At the ML-r2SCAN level, the rubidium platinum nitride Rb2PtN2 [P-3m1] shows a hole mass of 1.08 m_e.